At the ML-DFT (PBEsol) level, a HfTi2N2(01-18) slab [R-3m] shows a surface energy of 2.14 J/m2.
According to ML-DFT (r2SCAN), the (11-20) surface of Rh5Si3 [R-3m] has a surface energy of 1.96 J/m2.
According to ML-r2SCAN+D4, a Hf7C5Cl4(0001) slab [P3m1] has a surface energy of 0.10 J/m2.
At the ML-DFT (r2SCAN) level, a LaCuAl3(0 0 1) slab [I4mm] shows a surface energy of 1.51 J/m2.
At the ML-DFT (r2SCAN) level, the (101) surface of RbBa2PS5 [I4/mcm] shows a surface energy of 0.35 J/m2.
At the ML-DFT (r2SCAN) level, the (11-20) surface of CoSe [P63/mmc] shows a surface energy of 0.69 J/m2.
At the ML-DFT (r2SCAN) level, a K2PdPt3S6(11-23) slab [R-3m] shows a surface energy of 0.50 J/m2.
According to ML-DFT (r2SCAN), a Co4Ni3B3(10-10) slab [P63mc] has a surface energy of 2.50 J/m2.
According to ML-r2SCAN+rVV10, an ordered Rb0.5K0.5NaS(1 0 4) slab [P4mm] has a surface energy of 0.43 J/m2.
At the ML-DFT (r2SCAN) level, a Ca21MgNi2O48(-2 1 1) slab [P1] shows a surface energy of 0.64 J/m2.
According to ML-r2SCAN+rVV10, an AlPd(2 2 1) slab [Pm-3m] has a surface energy of 1.75 J/m2.
According to ML-DFT (r2SCAN), the (0001) surface of MnRh3Sb4 [P-31m] has a surface energy of 0.92 J/m2.